Estimates, from a fitted model

For each compound: ML-estimated band gap [electronvolts]; ML-estimated θ_D [kelvins]
BaIn2SnSe6 is 1.80, 180
EuAg0.4Na0.6As is 0.78, 210
AgCu2As0.99Ta0.01S4 (space group I-42m) is 1.44, 270
La0.9Gd0.1OBr is 5.41, 260
Ba3AsF3 is 2.09, 240
AgNa2ClO5 is 3.80, 270
RbY9(Cd2Se9)2 is 1.99, 200
NiBTeAs is 0.69, 270
EuMgCu2Se4 is 1.33, 210
Tb0.1Bi0.9VO4 is 2.64, 320
LiAg3TiS4 is 2.07, 210
LiGaSeS is 3.60, 300
Li0.69Cu1.31ZnSnS4 is 1.73, 310
Rb4Ge3Sc6O17 is 5.07, 460
In5KS8 is 2.19, 230
Cu0.95K0.05O5.24Sr2Tl is 1.46, 330